Q: What does ML-r2SCAN give for the Pd2B/Ga2AsSb(001) interface?
A: The interfacial energy per unit area (γ_int) is 0.28 J m-2.

Task: estimate the ML-r2SCAN result for the ZrRu/AlGaAs2(001) interface.
Answer: interfacial energy per unit area (γ_int) 0.75 J m-2

Q: What does ML-r2SCAN give for Ti2In5 on α-Ga2O3(0001)?
A: The interfacial energy per unit area (γ_int) is -0.99 J m-2.

Q: What does ML-r2SCAN give for the TaNi3/InGaAs2(001) interface?
A: The interfacial energy per unit area (γ_int) is 1.04 J m-2.

Q: What does ML-r2SCAN give for the Pd2Ge/AlGaAs2(001) interface?
A: The interfacial energy per unit area (γ_int) is 0.90 J m-2.

Task: estimate the ML-r2SCAN result for TaC on H-terminated diamond(001).
Answer: interfacial energy per unit area (γ_int) 2.62 J m-2

Task: estimate the ML-r2SCAN result for the In/c-BN(110) interface.
Answer: interfacial energy per unit area (γ_int) 3.32 J m-2

Task: estimate the ML-r2SCAN result for the PdGa5/Cd2SeTe(001) interface.
Answer: interfacial energy per unit area (γ_int) 0.32 J m-2

Task: estimate the ML-r2SCAN result for the YGa6/ZnO(10-10) interface.
Answer: interfacial energy per unit area (γ_int) -0.65 J m-2

Task: estimate the ML-r2SCAN result for the TiFe2Ga/Si(110) interface, with Te segregated at the interface.
Answer: interfacial energy per unit area (γ_int) 0.72 J m-2

Task: estimate the ML-r2SCAN result for the V3Si/AlGaSb2(110) interface.
Answer: interfacial energy per unit area (γ_int) 1.18 J m-2

Task: estimate the ML-r2SCAN result for CuGa2 on O-terminated diamond(001).
Answer: interfacial energy per unit area (γ_int) -2.39 J m-2

Q: What does ML-r2SCAN give for the MgIn/InAs(110) interface?
A: The interfacial energy per unit area (γ_int) is 0.21 J m-2.

Task: estimate the ML-r2SCAN result for the ZrNi/GaAs(110) interface.
Answer: interfacial energy per unit area (γ_int) -0.07 J m-2

Q: What does ML-r2SCAN give for the WP2/CdTe(001) interface?
A: The interfacial energy per unit area (γ_int) is 1.52 J m-2.

Q: What does ML-r2SCAN give for the ZrGe2/CdZnTe2(001) interface?
A: The interfacial energy per unit area (γ_int) is 0.21 J m-2.